Machine-learning estimates, not calculations

Crystal	Method	Remark	Ideal work of separation (W_sep) [J/m2]
Im-3m Nb(110) on Pbam Ca2SnO4(010)	ML-predicted r2SCAN+rVV10	this method failed a lab check: work of separation	3.67